Estimated by a model fitted to DFT

{"compound": "HfZrO4", "space_group": "Pc", "system": "La_Hf-Mg_Zr complex, an ordered alloy", "method": "ML-HSE06", "binding energy of the complex formed via La_Hf(-1) + Mg_Zr(-2) → La_Hf–Mg_Zr(-3) [eV]": -0.17}
{"compound": "wurtzite ZnO", "space_group": "P63mc", "system": "Sb on Zn's site next to Si on Zn's site", "method": "surrogate HSE06", "binding energy when E_F lies at the conduction band's bottom [eV]": -0.1}
{"compound": "monoclinic ZrO2", "system": "complex of Ge at a Zr site and an extra, interstitial Cl atom", "method": "surrogate HSE06", "complex binding energy for total charge 0 [eV]": 0.75}
{"compound": "zinc-blende SiGe", "space_group": "F-43m", "system": "B_Si-P_Ge pair, an ordered alloy", "method": "ML-predicted HSE06", "reaction energy gain for B_Si(-1) + P_Ge(+1) → B_Si–P_Ge(0) [eV]": 0.3}
{"compound": "orthorhombic Si2N2O", "system": "P on Si's site next to Zr on Si's site", "method": "ML-predicted HSE06", "energy gain upon P_Si(-1) + Zr_Si(0) → P_Si–Zr_Si(-1) [eV]": 1.06}
{"compound": "bixbyite In2O3", "space_group": "Ia-3", "system": "Mg on In's site next to Na on In's site", "method": "ML-predicted HSE06", "stabilization energy of the pair in Mg_In(0) + Na_In(+1) → Mg_In–Na_In(+1) [eV]": 1.26}
{"compound": "zinc-blende GaP", "system": "Re_Ga-Mn_i pair", "method": "estimated HSE06", "binding energy when E_F lies at the valence band's top [eV]": -0.65}
{"compound": "bixbyite Y2O3", "system": "nearest-neighbor pair of I replacing an O atom and C substituting for O", "method": "surrogate HSE06", "binding energy (positive if they attract) (C_O(-2) + I_O(-1) → C_O–I_O(-3)) [eV]": 0.21}